Machine-learning estimates, not calculations

According to estimated hybrid DFT (HSE06), P on Zr's site next to interstitial N in monoclinic ZrO2 (space group P21/c) has a complex binding energy for (P_Zr–Nᵢ)²⁺ formed from P_Zr¹⁺ + Nᵢ¹⁺ (positive means attraction) of 1.16 eV.

At the ML-estimated hybrid DFT (HSE06) level, the Li-H pair (Li_In–Hᵢ) in GaInO₄Zn (space group P2/m, no. 10) (compositionally ordered alloy) shows a complex binding energy for (Li_In–Hᵢ)¹⁻ formed from Li_In²⁻ + Hᵢ¹⁺ (positive means attraction) of 1.55 eV.

According to ML-predicted hybrid DFT (HSE06), the Hf-Cl pair (Hf_Mg–Clᵢ) in B1 MgO has a complex binding energy for neutral pair from neutral constituents (positive means attraction) of 2.54 eV.

According to estimated hybrid DFT (HSE06), the Bi-O pair (Bi_C–Oᵢ) in 4H-CSi has a complex binding energy for (Bi_C–Oᵢ)¹⁻ formed from Bi_C¹⁺ + Oᵢ²⁻ (positive means attraction) of 1.76 eV.

According to surrogate hybrid DFT (HSE06), the Be-N pair (Be_Hf–N_O) in ferroelectric orthorhombic HfO₂ (remark: shallow levels aren't counted) has a (1+/0) defect level above the top of the valence band of 2.51 eV.

At the estimated hybrid DFT (HSE06) level, Mn on Ga's site next to interstitial Ni in wurtzite GaN (space group P63mc) (remark: shallow levels aren't counted) shows a (0/1-) defect level above the top of the valence band of 2.6 eV.

At the ML-hybrid DFT (HSE06) level, the C-W pair (C_Al–W_Al) in α-Al₂O₃ (space group R3̄c, no. 167) (remark: shallow levels aren't counted) shows a (4-/5-) defect level above the top of the valence band of 7.93 eV.

According to surrogate hybrid DFT (HSE06), Mnᵢ migration in rutile O₂Ti (q = +3) has a migration barrier of 1.19 eV.